Crystal  Method  Interface dipole [eV]
cubic GaAs(110) with an orthorhombic In<sub>4</sub>Se<sub>3</sub>(010) overlayer  ML-r²SCAN+rVV10  -0.3
cubic SnTe(100) with a trigonal CaMg<sub>2</sub>As<sub>2</sub>(10-11) overlayer  ML-r²SCAN+rVV10  -0.8